Surrogate-model predictions for materials that may not exist:

Compound, Space group, System, Functional, Energy of formation [eV]
tantalum germanide Ta₃Ge, Pm3̄n, "neutral Ta-site vacancy, Ta-rich conditions", ML-r2SCAN meta-GGA, 1.70
La5Zr35GaSb24As7, Pmm2, "neutral Zr vacancy, Zr-rich", ML-r2SCAN meta-GGA, 0.53
NiCaLi₂K₂P₂S₂, Pmma, "neutral S-site vacancy, S-rich conditions", ML-r2SCAN meta-GGA, 5.01
Nb₈Er₄P₃C₆, Pbcm, "neutral C-site vacancy, C-rich conditions", ML-r2SCAN meta-GGA, 1.74
Au₃CuLu₃YSi₄, P6₃/mmc, "neutral Cu-site vacancy, Cu-rich conditions", ML-r2SCAN meta-GGA, 1.40
yttrium copper tin selenide YCuSnSe₃, Cmcm, "neutral Se-site vacancy, Se-rich conditions", ML-r2SCAN+rVV10, 2.91
titanium palladium phosphide TiPdP, P6̄2m, "neutral P-site vacancy, P-rich conditions", ML-r2SCAN meta-GGA, 2.27
ZnCdBa₂O₂Se₂, P3m1, "neutral O-site vacancy, O-rich conditions", ML-r2SCAN meta-GGA, 3.64
intermetallic PrNbIn₄, Cmcm, "neutral Nb-site vacancy, Nb-rich conditions", ML-r2SCAN meta-GGA, 0.78
Hf3ZnN, Cmcm, "neutral N vacancy, N-rich", ML-r2SCAN meta-GGA, 4.76
GaNbO4, P2/c, "neutral O vacancy, O-rich", ML-r2SCAN meta-GGA, 5.34
SrIn2O4, P21/c, "neutral O vacancy, O-rich", ML-r2SCAN meta-GGA, 3.79